Output of a DFT surrogate for materials that may not exist:

Calculations on Li3NaO12Sb4 (P21/m) with ML-r²SCAN yield a bulk modulus of 114 GPa.
With ML-r²SCAN, we obtain for RbTe4Y (P4/nbm) a mean lattice thermal conductivity with one isotope of each element at 300 K by the Boltzmann equation in r2SCAN of 1.17 W/(m K).